Surrogate-model predictions.

- NaAgPO₃F in P-1, No. 2: ML-r2SCAN widest phonon gap 251 cm-1